ML estimates for possibly hypothetical materials (not simulated directly).

Q: What does ML-r2SCAN give for SrTi8Pd6 (R-3)?
A: The percentage of solar radiation absorbed by an opaque slab is 41.5 %.

Task: estimate the ML-r2SCAN result for ZrPd2Rh (P4/mmm).
Answer: percentage of solar radiation absorbed by an opaque slab 44.6 %

Q: What does ML-r2SCAN give for MgZn2InPd2Pt3 (P2_1/c)?
A: The percentage of solar radiation absorbed by an opaque slab is 33.9 %.

Task: estimate the ML-r2SCAN result for Ge4CuGa5 (C2/m).
Answer: percentage of solar radiation absorbed by an opaque slab 39.9 %

Task: estimate the ML-r2SCAN result for BaSrSnSi (Amm2).
Answer: percentage of solar radiation absorbed by an opaque slab 61.0 %

Q: What does ML-r²SCAN+rVV10 give for PuLa3Se4 (Pm-3m)?
A: The percentage of solar radiation absorbed by an opaque slab is 52.7 %.

Q: What does ML-r2SCAN give for Pd6Ni16P7 (Fm-3m)?
A: The percentage of solar radiation absorbed by an opaque slab is 41.9 %.

Q: What does ML-r2SCAN give for Ca3Au2Al7 (R-3m)?
A: The percentage of solar radiation absorbed by an opaque slab is 34.4 %.

Q: What does ML-r2SCAN give for La2PtGa2 (C2/m)?
A: The percentage of solar radiation absorbed by an opaque slab is 43.2 %.

Q: What does ML-r2SCAN give for Mn2Al4Mo2C (I4/mmm)?
A: The percentage of solar radiation absorbed by an opaque slab is 46.0 %.

Task: estimate the ML-r2SCAN result for La2Zn3Si (P312).
Answer: percentage of solar radiation absorbed by an opaque slab 45.5 %

Q: What does ML-r2SCAN give for CaAs4W2 (Cmcm)?
A: The percentage of solar radiation absorbed by an opaque slab is 52.9 %.

Task: estimate the ML-r2SCAN result for InAl7Sn2 (Cmmm).
Answer: percentage of solar radiation absorbed by an opaque slab 13.2 %

Task: estimate the ML-r²SCAN+rVV10 result for Zr14AgSn7Bi8 (P42mc).
Answer: percentage of solar radiation absorbed by an opaque slab 46.7 %

Q: What does ML-r2SCAN give for CaMgB4 (Pbam)?
A: The percentage of solar radiation absorbed by an opaque slab is 50.0 %.

Task: estimate the ML-r²SCAN+rVV10 result for ZrTe8PdRh (P42/mcm).
Answer: percentage of solar radiation absorbed by an opaque slab 38.4 %